compound, space group, method, remark, estimated band gap E_g [eV]
Li5BO4, Pmmn, ML-G0W0 with spin-orbit coupling, -, 9.1
Ag2Cr3TaS8, P2/m, ML-DFT-HSE06, -, 0.8
Sn4La5Na5, Pc, ML-DFT-HSE06, -, 0.0
Ba2ZnSe3, Pnma, ML-DFT-HSE06, -, 2.6
Pr2MgPtO6, R-3, ML-DFT-HSE06, 4f levels left out, 4.0
Th6HgTeRh2S2, Pmmm, ML-DFT-HSE06, -, 0.0
OsRb2Br6, I4/mmm, ML-DFT-HSE06, -, 1.4
Hf2ScLi5S8, C2/m, ML-DFT-HSE06, -, 2.5
CdCu2Si3GeSe9S, Cm, ML-evGW0, -, 1.9
Cd4SiSn2GeP8, Pmn21, an ML model of an optimally tuned hybrid with spin-orbit coupling, -, 1.6
RaBaCaSeO6, F-43m, ML-DFT-HSE06, -, 4.1
Y2GaCa3KGe3O14, Cm, ML-DFT-HSE06, -, 5.1
Ti9Co6Ni2As12Au4, P1, ML-DFT-HSE06, -, 0.2
In16Ag16BaSb16S15, P2, ML-HSEsol, -, 0.4
SnRh4La2As3, P-4m2, ML-DFT-HSE06, -, 0.0
Ba6Sb2AsS, P21/c, ML-DFT-HSE06, -, 0.0